Estimates, from a fitted model

# ML-estimated Debye temperature [K]
LiBr0.1I0.9 200
BiGa2Se4 192
GaCu4O [No. 216] 281
Se5GaSb3 199
LiSr4B2.7C0.3N6 394
SrCu2Sb0.27As1.73 231
LuCu4Bi 230
Sr2CuTe0.69W0.31O6 398
NaAl0.97Ga0.03Si 375
LaRh4 264
YZnIn 293
LaB2Mo2C 478
Lu3CoRu4 250
TiPt2Sn 189
NdCu2Ge2 346
Rb2NaW2O14 224